Surrogate-model predictions for real and hypothetical materials (not calculations).

ML-DFT-r2SCAN predicts that Ge and Te on each other's sites in RaGeTeO6 (space group No. 188) (charge: 0) has an energy cost of swapping two nearby atoms of 1.4 eV.

ML-r2SCAN with HSE06's shift predicts that non-crystalline 37.9La2O3–62.1MgO (mol%) (remark: a learned potential made the glass; this method failed a lab check) has an estimated Eg (Tauc) of 4.9 eV.